Calculated results with some random noise added

alpha-quartz SiO2, 1NN complex of the F-on-O substitution with the N-on-O substitution / approximate HSE06 (remark: F_O–N_O(+1) has rearranged away from the named sites; F_O–N_O(0) has rearranged away from the named sites) / (+1/0) level measured from the valence band maximum 1.02 eV
Hf0.5Zr0.5O2 in hafnia's polar orthorhombic form, with Hf and Zr in alternate (001) planes, P interstitial, q = +5 / approximate HSE06 (remark: r2SCAN's barrier changed by -0.33 eV from the smaller supercell to the larger, so it may not be converged in the cell's size) / migration barrier (along [1 0 0]) 1.46 eV
monoclinic Ga2O3, Li on Ga's site next to a vacancy of O / approximate HSE06 / binding energy (positive if they attract) (Li_Ga(0) + v_O(+2) → Li_Ga–v_O(+2)) 1.5 eV
diamond (C), O-on-C substitution and B at a site normally held by C on neighbouring sites / approximate HSE06 / +1/0 thermodynamic level (from VBM) 1.12 eV
3C-SiC, C-on-Si substitution immediately neighbouring the C-on-Si substitution / approximate HSE06 / defect-pair binding energy for C_Si(0) + C_Si(0) + 2 h⁺ → C_Si–C_Si(+2) 0.67 eV
cubic BN, +1 state of interstitial Ag / approximate HSE06 / energy barrier for diffusion (excluding formation) (in all three dimensions) 1.58 eV
rhombohedral LaAlO3, N on O's site next to a vacancy of La / approximate HSE06 / binding energy (positive if they attract) (N_O(+3) + v_La(-2) → N_O–v_La(+1)) 3.68 eV
zinc-blende GaP (F-43m), 1NN complex of a single Ga vacancy with a single O atom replacing P / approximate HSE06 (remark: v_Ga can rearrange into a lower defect) / charge-conserving binding energy for O_P(+1) + v_Ga(-1) → O_P–v_Ga(0) 2.24 eV